Estimates, from a fitted model

# ML-estimated energy gap [eV]; ML-estimated bulk modulus [GPa]; ML-estimated formation enthalpy [eV/atom]; ML-estimated volume per atom [Å³]; ML-estimated linear expansion coefficient [10⁻⁶/K]
Cu2GeSe0.5S2.5 1.54 77 -0.36 19.03 9.8
NiBiS2F0.7Cl0.3 (#62) 0.83 60 -0.8 18.74 15.4
Al0.64In0.13Mo0.0046Ga0.2254N 3.91 186 -1.2 11.24 4.3
MnSe0.3S0.7 2.91 55 -0.9 21.4 7.7
Ba2NbCO6 3.78 71 -2.9 14.82 14.8
Ca0.86Fe0.14O 3.25 122 -3.0 13.62 11.8
Rb1.4Cs0.6ZnGe3Se8 (#19) 2.30 18.6 -0.74 29.7 19.7
K2TeCl4 2.57 13.3 -1.5 30.9 39.9
BaMgHgSe3 2.08 39.6 -1.4 28.5 12.2
In0.02Ga0.98CuS2 2.43 90 -0.74 18.84 8.4
Rb4HgPbBr7 3.17 13.1 -1.5 36.8 36.9
Dy(AlO2)3 6.97 184 -3.6 10.43 7.2
NiCl2O8 4.67 31.5 -0.33 12.77 27.1
SrCoO2 2.09 97 -2.2 14.47 12.6
I0.75O0.25 1.34 10.9 -0.17 33.9 37.4
Li3VS4 2.18 23.3 -1.2 21.0 20.2